# Estimates from a network trained on simulations (not calculations)

| formula | space group | method | surface energy per unit area [J m-2] |
|---|---|---|---|
| AlO7TaW (10-1) | P-1, triclinic | ML-r2SCAN+rVV10 | 1.01 |